Calculated results with some random noise added

monoclinic HfO2, La_Hf-W_Hf complex by approximate HSE06 (remark: some electrons of La_Hf–W_Hf(-4) may be the host's own) → thermodynamic -2/-4 level above the valence band 5.77 eV
Al2O3, F on interstitial sites in charge state +1, corundum by approximate HSE06 (remark: At the highest saddle the closed shell isn't the lowest electronic state) → long-range migration barrier (within the (0 0 1) plane) 3.08 eV